# Values estimated by a neural network for real and hypothetical materials

With ML-DFT (r2SCAN), we obtain for amorphous Ta37Fe63 (remark: a learned potential made the glass) a formation energy of 0.12 eV/atom.